Estimates for ideal, clean interfaces

| compound | functional | remark | result |
|---|---|---|---|
| InTe(110) [Fm-3m] with a WC(10-10) [P-6m2] overlayer | ML-estimated r2SCAN+rVV10 | - | work of separation (WoS) 1.18 J m-2 |
| TlInSe$_{2}$(211) [I4/mcm] with an AgAlS$_{2}$(101) [I-42d] overlayer | ML-estimated r2SCAN+rVV10 | - | work of separation (WoS) 0.72 J m-2 |
| Pb(111) coating on ZrC(110) (rock salt type) | ML-estimated r2SCAN+rVV10 | this method has passed no lab check, and failed one on pairs that react | interfacial cleavage energy 2.18 J m-2 |
| LaCuOSe(100) [P4/nmm] with a Co$_{2}$MnSi(110) [Fm-3m] overlayer | ML-estimated r2SCAN+rVV10 | this method failed a lab check: work of separation | work of separation (WoS) 1.52 J m-2 |
| Cmcm NiB(010) on P63/mmc Zr(10-10) | ML-estimated r2SCAN+rVV10 | - | work of separation (WoS) 3.81 J m-2 |
| WP$_{2}$(021) [Cmc2$_{1}$] with a CuS(0001) [P6$_{3}$/mmc] overlayer | ML-estimated r2SCAN+rVV10 | - | work of separation (WoS) 1.35 J m-2 |
| InGaSb$_{2}$(001) [P-4m2] [zincblende (100)] with a RbSmSe$_{2}$(10-14) [R-3m] overlayer | ML-estimated r2SCAN+rVV10 | - | work of separation (WoS) 0.63 J m-2 |
| Nb$_{2}$GaC(0001) [P6$_{3}$/mmc] with a Sn(101) [I4$_{1}$/amd] overlayer | ML-estimated r2SCAN+rVV10 | - | work of separation (WoS) 3.37 J m-2 |
| NbN(10-10) [P-6m2] with a LaCu$_{2}$(10-11) [P6/mmm] overlayer | ML-estimated r2SCAN+rVV10 | - | work of separation (WoS) 2.41 J m-2 |
| CdAs$_{2}$(100) [I4$_{1}$22] with a FePd(101) [P4/mmm] overlayer | ML-estimated r2SCAN+rVV10 | this method failed a lab check: work of separation | work of separation (WoS) 1.73 J m-2 |
| Cs(100) [Im-3m] with an Ag(110) [Fm-3m] overlayer | ML-estimated r2SCAN+rVV10 | - | work of separation (WoS) 0.93 J m-2 |
| Hf$_{2}$Te(100) [C2/m] with a SrMg(110) [Pm-3m] overlayer | ML-estimated r2SCAN+rVV10 | - | work of separation (WoS) 1.37 J m-2 |
| Nb$_{3}$B$_{4}$(001) [Immm] with a Pt$_{2}$Si$_{3}$(0001) [P6$_{3}$/mmc] overlayer | ML-estimated r2SCAN+rVV10 | - | work of separation (WoS) 4.35 J m-2 |
| Pd$_{4}$Se(001) [P-42$_{1}$c] with a LaCuO$_{3}$(11-20) [R-3c] overlayer | ML-estimated r2SCAN+rVV10 | - | work of separation (WoS) 1.93 J m-2 |
| LaMg(111) [Pm-3m] with a FePt(100) [P4/mmm] overlayer | ML-estimated r2SCAN+rVV10 | - | work of separation (WoS) 3.42 J m-2 |
| Fm-3m KCl(100) on Fm-3m CoO(100) | ML-estimated r2SCAN+rVV10 | - | work of separation (WoS) 0.5 J m-2 |